Estimated by a model fitted to DFT

At the ML-estimated HSE06 level, an In_Hf substitution paired with a Ni atom at an interstitial site in monoclinic HfO2 (P21/c) (remark: shallow levels aren't counted) shows a ε(0/-1) measured down from the conduction band edge of 2.15 eV. At the estimated HSE06 level, a single Cu interstitial and H at an interstitial site on neighbouring sites in α-quartz SiO2 (remark: shallow levels aren't counted) shows a distance of the +2/0 level below the conduction band of 4.36 eV.